Surrogate-model predictions

Within ML-DFT-HSE06, a nearest-neighbor Y_Hf–O_i pair in HfZrO4 (Pc) (chemically ordered alloy) is found to have an E_bind for (Y_Hf–O_i) (q = -1) formed from Y_Hf (q = -1) + O_i (q = 0) (positive means attraction) of 0.28 eV.
Within estimated DFT-HSE06, a nearest-neighbor Mg_Ga–Zr_Ga pair in GaN is found to have an E_bind for neutral pair from neutral constituents (positive means attraction) of 3.6 eV.
Within estimated DFT-HSE06, a nearest-neighbor Li_Si–P_O pair in alpha-quartz SiO2 (P3221) is found to have an E_bind for (Li_Si–P_O) (q = +1) formed from Li_Si (q = 0) + P_O (q = +1) (positive means attraction) of 7.46 eV.
A nearest-neighbor O_S–Mn_i pair in molybdenite (MoS2) (P63/mmc) was studied in ML-predicted DFT-HSE06, where its E_bind for (O_S–Mn_i) (q = +1) formed from O_S (q = 0) + Mn_i (q = +1) (positive means attraction) equals 0.16 eV.
Within surrogate DFT-HSE06, a nearest-neighbor Ni_Si–S_C pair in 4H-SiC is found to have an E_bind for E_F at the CBM (positive means attraction) of 1.89 eV.
A nearest-neighbor In_Al–Sb_Al pair in AlN was studied in ML-predicted DFT-HSE06, where its E_bind for E_F at midgap (positive means attraction) equals -0.04 eV.
As on O's site next to Be on Al's site in alpha-Al2O3 (R-3c) was studied in estimated DFT-HSE06, where its E_bind for E_F at the CBM (positive means attraction) equals -0.06 eV.
Within ML-predicted DFT-HSE06, a nearest-neighbor In_B–Ta_B pair in h-BN (P63/mmc) is found to have an E_bind for (In_B–Ta_B) (q = +2) formed from In_B (q = 0) + Ta_B (q = +2) (positive means attraction) of 0.52 eV.
Within ML-estimated DFT-HSE06, Br on O's site next to a vacancy of Hf in monoclinic HfO2 (P21/c) is found to have an E_bind for (Br_O–V_Hf) (q = -3) formed from Br_O (q = +1) + V_Hf (q = -4) (positive means attraction) of 3.28 eV.
A nearest-neighbor V_C–Cr_i pair in C (Fd-3m) was studied in surrogate DFT-HSE06, where its E_bind for neutral pair from neutral constituents (positive means attraction) equals 9.45 eV.
Within surrogate DFT-HSE06, a nearest-neighbor Ag_Zr–Sb_Zr pair in monoclinic ZrO2 is found to have an E_bind for neutral pair from neutral constituents (positive means attraction) of 3.39 eV.
Ga on the O site paired with Fe on the Ce site in ceria (CeO$_{2}$) (Fm$\bar{3}$m) was studied in ML-predicted DFT-HSE06, where its E_bind for (Fe_Ce–Ga_O) (q = -2) formed from Fe_Ce (q = -1) + Ga_O (q = -1) (positive means attraction) equals 1.8 eV.
Within ML-DFT-HSE06, a nearest-neighbor N_As–O_i pair in AlAs is found to have an E_bind for E_F at midgap (positive means attraction) of 0.56 eV.
Within surrogate DFT-HSE06, a nearest-neighbor P_As–Te_As pair in GaAs is found to have an E_bind for (P_As–Te_As) (q = +1) formed from P_As (q = 0) + Te_As (q = +1) (positive means attraction) of 0.01 eV.
Within estimated DFT-HSE06, Ag on Si's site next to interstitial O in diamond cubic Si (Fd-3m) is found to have an E_bind for (Ag_Si–O_i) (q = -1) formed from Ag_Si (q = -1) + O_i (q = 0) (positive means attraction) of 0.5 eV.
A nearest-neighbor Hf_Zn–V_Zn pair in InGaZnO4 (P2/m) (chemically ordered alloy) was studied in ML-estimated DFT-HSE06, where its E_bind for (Hf_Zn–V_Zn) (q = +1) formed from Hf_Zn (q = +2) + V_Zn (q = -1) (positive means attraction) equals 1.31 eV.
A nearest-neighbor Ti_Al–Fe_i pair in rhombohedral LaAlO3 (R-3c) was studied in ML-DFT-HSE06, where its E_bind for neutral pair from neutral constituents (positive means attraction) equals 0.34 eV.
Se on O's site next to Ta on Sn's site in rutile SnO2 (P42/mnm) was studied in ML-estimated DFT-HSE06, where its E_bind for neutral pair from neutral constituents (positive means attraction) equals -0.02 eV.
A nearest-neighbor La_Ga–V_O pair in monoclinic Ga2O3 was studied in ML-predicted DFT-HSE06, where its E_bind for (La_Ga–V_O) (q = +2) formed from La_Ga (q = 0) + V_O (q = +2) (positive means attraction) equals 0.8 eV.
Within surrogate DFT-HSE06, a nearest-neighbor Ca_Si–Zn_Si pair in beta-Si3N4 is found to have an E_bind for (Ca_Si–Zn_Si) (q = 0) formed from Ca_Si (q = 0) + Zn_Si (q = 0) (positive means attraction) of 1.47 eV.
Within surrogate DFT-HSE06, a nearest-neighbor Al_Ga–La_Ga pair in GaP is found to have an E_bind for neutral pair from neutral constituents (positive means attraction) of 0.06 eV.
Within surrogate DFT-HSE06, a nearest-neighbor F_P–V_In pair in InP is found to have an E_bind for (F_P–V_In) (q = 0) formed from F_P (q = +2) + V_In (q = -2) (positive means attraction) of 2.58 eV.
Within ML-predicted DFT-HSE06, a nearest-neighbor Ge_Zn–V_O pair in ZnO is found to have an E_bind for (Ge_Zn–V_O) (q = +4) formed from Ge_Zn (q = +2) + V_O (q = +2) (positive means attraction) of -1.93 eV.
Within ML-estimated DFT-HSE06, a nearest-neighbor Cr_i–K_i pair in GaSb is found to have an E_bind for (Cr_i–K_i) (q = +2) formed from Cr_i (q = +1) + K_i (q = +1) (positive means attraction) of -0.05 eV.